Machine-learning estimates, not calculations

Formula; System; Method; Remark; E_c − ε(0/+) [eV]
baddeleyite-type hafnium dioxide; complex of Be substituting for Hf and Y substituting for Hf; estimated HSE06; shallow levels aren't counted; 5.07